Approximate values from a learned model

1. rhombohedral Ti₆MnAgRhS₁₄ [R-3m, no. 166]: ML-r²SCAN plasma frequency 1.76 eV
2. orthorhombic NiCu₆Sn [Pmmn, no. 59]: ML-r²SCAN plasma energy in r2SCAN 6.10 eV
3. trigonal Pd₂Pt₇ [P-31m, no. 162]: ML-r2SCAN, from the Fermi surface mean plasma frequency 7.02 eV
4. tetragonal KAu₄Ga₂ [I4/mcm, no. 140]: ML-r²SCAN plasma frequency 4.78 eV
5. hexagonal SrFe₄Co₂Sb₆As₆ [P6₃/m, no. 176]: ML-r²SCAN plasma frequency 1.34 eV
6. Ba8ZnPd [C2/m]: ML-r²SCAN plasma frequency 1.51 eV
7. tetragonal Pt₅IrS₁₂ [P4₁2₁2, no. 92]: ML-r2SCAN+rVV10 plasma frequency 1.14 eV
8. Hf6PtAs2 [P1]: ML-r²SCAN plasma frequency 2.72 eV
9. hexagonal Pt₂Ge₃ [P6₃/mmc, no. 194]: ML-r²SCAN plasma frequency 5.65 eV
10. tetragonal YZn₂Ge₂ [I4/mmm, no. 139]: ML-r²SCAN plasma frequency 5.46 eV
11. orthorhombic La₂RuCu [Amm2, no. 38]: ML-r²SCAN plasma frequency 3.65 eV
12. Ni2IrGe [R-3c]: ML-r²SCAN plasma frequency 3.71 eV
13. trigonal KBa₃Os₈ [P-3m1, no. 164]: ML-r²SCAN plasma frequency 3.10 eV
14. GaGe3Te4 [Amm2]: ML-r2SCAN+rVV10 plasma frequency 3.52 eV
15. tetragonal TiRhAuZn [P4mm, no. 99]: ML-r²SCAN plasma frequency 4.23 eV
16. tetragonal Sc₂ZnGa₂ [P4/mbm, no. 127]: ML-r²SCAN plasma frequency 3.47 eV